Machine-learning estimates, not calculations

Within ML-predicted HSE06, the Si_As substitutional defect with Li at a site normally held by Ga as its nearest neighbour in zinc-blende GaAs (remark: shallow levels aren't counted) is found to have a ε(0/-1) − E_V of 0.15 eV.
A complex of interstitial Na and interstitial Si at nearest-neighbour separation in silicon was studied in surrogate HSE06 (remark: shallow levels aren't counted), where its (+3/+1) level measured from the valence band maximum equals 0.16 eV.
The Be_i-Cl_i complex in wurtzite BeO was studied in ML-estimated HSE06, where its binding energy associated with Be_i(+2) + Cl_i(+1) → Be_i–Cl_i(+3) equals -0.94 eV.
Within ML-predicted HSE06, the first-neighbour pair formed by Zr substituting for Si and the Fe-on-Si substitution in low quartz (SiO2) is found to have a pair binding energy at total charge -1 of -0.02 eV.
Ca substituting for Ge in the first coordination shell of the Al_Ge substitutional defect in argutite (GeO2) was studied in ML-estimated HSE06, where its complex binding energy for total charge -2 equals -0.07 eV.
B substituting for C next to Mg substituting for C in 4H-SiC was studied in ML-HSE06 (remark: shallow levels aren't counted), where its thermodynamic -2/-3 level above the valence band equals 2.77 eV.
One Ca atom in place of a host Hf atom and the Mo-on-Hf substitution on neighbouring sites in monoclinic HfO2 was studied in surrogate HSE06, where its binding energy (positive if they attract) (Ca_Hf(-2) + Mo_Hf(+1) → Ca_Hf–Mo_Hf(-1)) equals 0.65 eV.
Si on Ga's site next to interstitial Ni in wurtzite GaN (P63mc) was studied in ML-estimated HSE06, where its fixed-charge binding energy (q = +3) equals -1.25 eV.
Within ML-r2SCAN, interstitially diffusing Pt [+2] in C (Fd-3m) (diamond-cubic) is found to have an activation energy for migration of 4.47 eV.
Lanthanum at a tin site next to an extra, interstitial oxygen atom in litharge-type SnO was studied in ML-HSE06, where its defect-pair binding energy for La_Sn(+1) + O_i(0) → La_Sn–O_i(+1) equals 0.59 eV.
A vacancy of Zr next to interstitial Mn in monoclinic ZrO2 was studied in estimated HSE06, where its energy released by the reaction v_Zr(0) + Mn_i(+3) → v_Zr–Mn_i(+3) equals 2.89 eV.
The O_i defect adjacent to Sb at a site normally held by Ga in InGaZnO4 (P2/m) (an ordered alloy) was studied in ML-predicted HSE06 (remark: shallow levels aren't counted), where its transition level above valence band (+2/0) equals 1.68 eV.
The Ge_B-Cl_i pair in bulk hexagonal BN was studied in ML-predicted HSE06, where its neutral complex dissociation energy equals 2.32 eV.
A single Re atom replacing Al paired with W on the Al sublattice at nearest-neighbour distance in θ-Al2O3 was studied in surrogate HSE06 (remark: shallow levels aren't counted), where its transition level above valence band (+2/+1) equals 3.25 eV.
The N interstitial next to F on the O sublattice in cubic Sc2O3 (Ia-3) was studied in ML-estimated HSE06, where its binding energy (positive if they attract) (F_O(+1) + N_i(+2) → F_O–N_i(+3)) equals -0.32 eV.
Cl on As's site next to Re on In's site in CuAu-I ordered InGaAs2 (an ordered alloy) was studied in ML-predicted HSE06, where its fixed-charge binding energy (q = +2) equals 0.44 eV.
A nearest-neighbor pair of manganese in place of one aluminum atom and manganese in place of one aluminum atom in 2H-AlN was studied in ML-estimated HSE06 (remark: shallow levels aren't counted), where its 0/-1 ionization level above the VBM equals 2.37 eV.
Substitutional Ti on the W site with the W vacancy as its nearest neighbour in 2H-WS2 (P63/mmc) was studied in ML-HSE06 (remark: shallow levels aren't counted), where its transition level below conduction band (-2/-3) equals 0.17 eV.
The Fe_i defect immediately neighbouring substitutional As on the In site in zinc-blende InP was studied in surrogate HSE06 (remark: shallow levels aren't counted), where its (+1/0) level measured from the valence band maximum equals 1.04 eV.
The F-on-O substitution paired with Mg at a site normally held by Y at nearest-neighbour distance in C-type Y2O3 was studied in ML-HSE06 (remark: shallow levels aren't counted), where its 0/-2 level, VBM-referenced equals 5.45 eV.
Lu_i^+3 in ZnS (F-43m) (zinc-blende) was studied in ML-predicted r2SCAN, where its activation energy for migration equals 1.33 eV.
The N-on-O substitution and substitutional Sn on the Zn site side by side in wurtzite ZnO (P63mc) was studied in estimated HSE06, where its fixed-charge binding energy (q = +1) equals 1.81 eV.
Si on In's site next to Ta on In's site in bixbyite In2O3 was studied in ML-predicted HSE06, where its binding energy evaluated at the conduction band's bottom equals -0.09 eV.
Vacancy-mediated Ag_Ni (V_Ni partner) in NiSi (orthorhombic) was studied in ML-r2SCAN, where its activation energy for migration equals 2.44 eV.